In0.9375Ga0.0625As/AlP on Al0.375Ga0.625P(001) was studied in ML-HSE06 + spin-orbit coupling (remark: this method failed a lab check), where its valence-band offset (first layer minus the second layer) equals 1.6 eV.
an In0.25Ga0.75As0.0625Sb0.9375/InxGa1−xP (x = 0.875) heterostructure, pseudomorphic on InAs0.6875P0.3125(001) was studied in ML-HSE06 + spin-orbit coupling (remark: this method failed a lab check), where its valence-band offset (first layer minus the second layer) equals 1.0 eV.
Within ML-HSE06 + spin-orbit coupling, GaAs0.0625Sb0.9375/AlP on GaAs(110) (remark: this method failed a lab check) is found to have a valence-band offset (first layer minus the second layer) of 2.0 eV.
Ge0.9375Sn0.0625/Si0.75Ge0.25 on InP(001) was studied in ML-HSE06 + spin-orbit coupling (remark: this method failed a lab check), where its valence-band offset (first layer minus the second layer) equals 0.4 eV.